Neural-network predictions for real and hypothetical materials (not calculations).

## Y-Fe-Ni-Rh compound YFe<sub>3</sub>Ni<sub>7</sub>Rh in R3m, rhombohedral
ML-r2SCAN results
density of states at the Fermi energy: 0.78 per eV per atom

## C<sub>6</sub>H<sub>12</sub>BaO<sub>12</sub>S<sub>2</sub> in P-1, triclinic
ML-r2SCAN + spin-orbit coupling results
spin splitting Δ<sub>CB</sub>: 0.0 meV